Machine-learning estimates.

With ML-r2SCAN and r2SCAN+rVV10, we obtain for Ga4Si2Ag2GeSe12 (P-1, No. 2) a static ε_r of 12.
Calculations on substitutional arsenic on the tellurium site in BiGaTe (Cm, No. 8) (in the growth that favours it most) with ML-r2SCAN+rVV10 with HSE06 band edges (remark: further charges may be stable) yield a defect formation energy E^f for a mid-gap Fermi level of 0.4 eV.
With ML-DFT-r2SCAN, we obtain for Mg3BaO4 (P4/m, No. 83) an electron band mass of 0.5 m₀.
With ML-DFT-r2SCAN, we obtain for Ta2Mn6Nb3Zn4 (Cmmm, No. 65) a modulus of rigidity of 66 GPa.
Calculations on the junction between AlP0.3125As0.6875 and Ga0.5625Al0.4375As, coherently strained to (001)-oriented InP with ML-HSE06 + spin-orbit coupling (remark: this method failed a lab check) yield a band offset CBM(second layer) − CBM(first layer) of 0.2 eV.
Calculations on a dilute Sn solute in Cu (Fm-3m) with ML-DFT-r2SCAN yield an impurity solution energy relative to its pure element of 0.5 eV.
With ML-r2SCAN+rVV10, we obtain for the Rb2S3 (110)/Ba2ZrO4 (001) interface (remark: this method failed a lab check) a work of separation W_sep of 0.3 J/m².
Calculations on Tl3SeO3F3 (R3m, No. 160) with ML-DFT-HSE06 yield a predicted band gap E_g of 4.6 eV.